Estimates for ideal, clean interfaces

surrogate r2SCAN+rVV10 gives cubic LaN(100) on top of rhombohedral BaSnF6(10-10) a work of separation W_sep of 0.67 J/m². surrogate r2SCAN+rVV10 gives a film of Mo(110) on YB-terminated aluminium diboride-structured YB2(11−21) (remark: this method has passed no lab check, and failed one on pairs that react) a work of separation W_sep of 4.27 J/m². surrogate r2SCAN+rVV10 gives rhombohedral NaHoS2(0001) on top of cubic SiGe(110) a work of separation W_sep of 0.34 J/m². surrogate r2SCAN+rVV10 predicts that tetragonal ZrO2(001) on top of chalcopyrite MgGeAs2(001) has a work of separation W_sep of 0.91 J/m². surrogate r2SCAN+rVV10 gives Fm-3m TaN(100) on R-3m CsICl2(01-12) (remark: this method failed a lab check: work of separation) a work of separation W_sep of 1.4 J/m². surrogate r2SCAN+rVV10 gives hexagonal Pd2Ge(10-10) on top of chalcopyrite MgGeP2(110) (remark: this method failed a lab check: work of separation) a work of separation W_sep of 1.91 J/m². surrogate r2SCAN+rVV10 gives R-3c Ni3C(01-12) on Pm-3m PdCu3(110) a work of separation W_sep of 3.9 J/m². surrogate r2SCAN+rVV10 predicts that NaCl-type ThSe(100) on top of zinc-blende ZnTe(100) (remark: this method failed a lab check: work of separation) has a work of separation W_sep of 1.14 J/m². surrogate r2SCAN+rVV10 gives F-43m GaP(110) on I-42d ZnSnP2(110) a work of separation W_sep of 1.96 J/m². surrogate r2SCAN+rVV10 gives cubic SrTl(100) on top of cubic LaRh2(100) a work of separation W_sep of 2.23 J/m². surrogate r2SCAN+rVV10 gives tetragonal Sn(101) on top of body-centered tetragonal In(110) a work of separation W_sep of 0.99 J/m². surrogate r2SCAN+rVV10 predicts that a film of Sr(111) on orthorhombic perovskite-structured NaTaO3(001) (remark: this method failed a lab check: a work of adhesion's change between two substrates) has a work of separation W_sep of 1.12 J/m².